interface of In0.0625Al0.9375Sb with In0.125Ga0.875Sb on a (001) In0.625Al0.375As substrate
functional: ML-HSE06 + SOC
remark: this method failed a lab check
conduction-band edge of In0.125Ga0.875Sb above that of In0.0625Al0.9375Sb: -0.12 eV

interface of In0.0625Al0.75Ga0.1875As0.5625P0.4375 with In0.3125Al0.6875As0.75Sb0.25 on a (001) InAs substrate
functional: ML-HSE06 + SOC
remark: this method failed a lab check
conduction-band edge of In0.3125Al0.6875As0.75Sb0.25 above that of In0.0625Al0.75Ga0.1875As0.5625P0.4375: 0.26 eV

interface of In0.3125Ga0.6875P with In0.25Ga0.75P on a (110) InP substrate
functional: ML-HSE06 + SOC
remark: this method failed a lab check
conduction-band edge of In0.25Ga0.75P above that of In0.3125Ga0.6875P: 0.01 eV

In0.625Ga0.375As0.9375Sb0.0625/AlAs0.9375Sb0.0625 on InP(001)
functional: ML-HSE06 + SOC
remark: this method failed a lab check
conduction-band edge of AlAs0.9375Sb0.0625 above that of In0.625Ga0.375As0.9375Sb0.0625: 0.71 eV

interface of MgS0.375Se0.625 with InP on a (001) GaSb substrate
functional: ML-HSE06 + SOC
remark: this method failed a lab check
conduction-band edge of InP above that of MgS0.375Se0.625: -0.92 eV

interface of CdS0.0625Se0.3125Te0.625 with MgTe on a (001) CdTe substrate
functional: ML-HSE06 + SOC
remark: this method failed a lab check
conduction-band edge of MgTe above that of CdS0.0625Se0.3125Te0.625: 1.37 eV

interface of AlP with Al0.1875Ga0.8125P on a (001) GaAs0.4375P0.5625 substrate
functional: ML-HSE06 + SOC
remark: this method failed a lab check
conduction-band edge of Al0.1875Ga0.8125P above that of AlP: 0.40 eV

interface of Si0.875Ge0.0625Sn0.0625 with In0.1875Al0.8125As0.9375Sb0.0625 on a (001) GaAs0.8125P0.1875 substrate
functional: ML-HSE06 + SOC
remark: this method failed a lab check
conduction-band edge of In0.1875Al0.8125As0.9375Sb0.0625 above that of Si0.875Ge0.0625Sn0.0625: 0.40 eV

interface of In0.75Ga0.25As0.6875P0.3125 with Al0.5625Ga0.4375As0.5Sb0.5 on a (001) Al0.625Ga0.375Sb substrate
functional: ML-HSE06 + SOC
remark: this method failed a lab check
conduction-band edge of Al0.5625Ga0.4375As0.5Sb0.5 above that of In0.75Ga0.25As0.6875P0.3125: 0.86 eV

interface of Cd0.3125Mg0.6875S with In0.0625Al0.9375P on a (001) GaP substrate
functional: ML-HSE06 + SOC
remark: this method failed a lab check
conduction-band edge of In0.0625Al0.9375P above that of Cd0.3125Mg0.6875S: -0.13 eV

interface of GaAs0.625Sb0.375 with In0.8125Ga0.1875P on a (001) In0.75Al0.25As substrate
functional: ML-HSE06 + SOC
remark: this method failed a lab check
conduction-band edge of In0.8125Ga0.1875P above that of GaAs0.625Sb0.375: 0.07 eV

interface of In0.5625Al0.0625Ga0.375As with In0.125Al0.0625Ga0.8125As on a (001) InP substrate
functional: ML-HSE06 + SOC
remark: this method failed a lab check
conduction-band edge of In0.125Al0.0625Ga0.8125As above that of In0.5625Al0.0625Ga0.375As: 0.15 eV

interface of Al0.5Ga0.5As with In0.375Al0.625As0.5Sb0.5 on a (001) GaP substrate
functional: ML-HSE06 + SOC
remark: this method failed a lab check
conduction-band edge of In0.375Al0.625As0.5Sb0.5 above that of Al0.5Ga0.5As: -0.38 eV

Si0.71875Ge0.28125/Si0.28125Ge0.71875 on Ge(110)
functional: ML-HSE06 + SOC
remark: this method failed a lab check
conduction-band edge of Si0.28125Ge0.71875 above that of Si0.71875Ge0.28125: 0.26 eV

interface of In0.125Al0.875Sb with In0.5Al0.4375Ga0.0625As on a (110) GaSb substrate
functional: ML-HSE06 + SOC
remark: this method failed a lab check
conduction-band edge of In0.5Al0.4375Ga0.0625As above that of In0.125Al0.875Sb: -1.01 eV

interface of In0.9375Ga0.0625P with Al0.125Ga0.875As0.875Sb0.125 on a (001) AlP0.6875Sb0.3125 substrate
functional: ML-HSE06 + SOC
remark: this method failed a lab check
conduction-band edge of Al0.125Ga0.875As0.875Sb0.125 above that of In0.9375Ga0.0625P: 0.19 eV

interface of In0.8125Ga0.1875As0.9375Sb0.0625 with In0.4375Al0.5625As0.75P0.25 on a (001) InAs substrate
functional: ML-HSE06 + SOC
remark: this method failed a lab check
conduction-band edge of In0.4375Al0.5625As0.75P0.25 above that of In0.8125Ga0.1875As0.9375Sb0.0625: 0.80 eV

interface of Ge0.9375Sn0.0625 with Si0.78125Ge0.15625Sn0.0625 on a (001) Si0.03125Ge0.96875 substrate
functional: ML-HSE06 + SOC
remark: this method failed a lab check
conduction-band edge of Si0.78125Ge0.15625Sn0.0625 above that of Ge0.9375Sn0.0625: -0.45 eV

interface of In0.1875Al0.5Ga0.3125N with Al0.6875Ga0.3125N on a (0001) AlN substrate
functional: ML-HSE06 + SOC
remark: this method failed a lab check
conduction-band edge of Al0.6875Ga0.3125N above that of In0.1875Al0.5Ga0.3125N: 0.97 eV

interface of GaAs0.625Sb0.375 with In0.8125Al0.1875As0.0625P0.9375 on a (110) Al0.9375Ga0.0625P substrate
functional: ML-HSE06 + SOC
remark: this method failed a lab check
conduction-band edge of In0.8125Al0.1875As0.0625P0.9375 above that of GaAs0.625Sb0.375: -0.05 eV

In0.5Ga0.5P/In0.5Ga0.5As0.3125P0.6875 on GaAs(001)
functional: ML-HSE06 + SOC
remark: this method failed a lab check
conduction-band edge of In0.5Ga0.5As0.3125P0.6875 above that of In0.5Ga0.5P: -0.18 eV

Al0.125Ga0.875N/Mg0.25Cd0.25Zn0.5O on GaN(10−10)
functional: ML-HSE06 + SOC
remark: this method failed a lab check
conduction-band edge of Mg0.25Cd0.25Zn0.5O above that of Al0.125Ga0.875N: -0.72 eV

interface of InAs with In0.5625Al0.4375As0.5625P0.4375 on a (110) GaP0.125Sb0.875 substrate
functional: ML-HSE06 + SOC
remark: this method failed a lab check
conduction-band edge of In0.5625Al0.4375As0.5625P0.4375 above that of InAs: 0.50 eV

interface of In0.75Ga0.25As with In0.4375Al0.5625As0.5625P0.4375 on a (001) In0.75Al0.25As substrate
functional: ML-HSE06 + SOC
remark: this method failed a lab check
conduction-band edge of In0.4375Al0.5625As0.5625P0.4375 above that of In0.75Ga0.25As: 0.88 eV